Properties predicted by machine learning for known or invented materials:

* 2L-Ca2Al2Se5: ML-r2SCAN+rVV10 (remark: this method failed a lab check) ideal work of separation 0.24 J/m²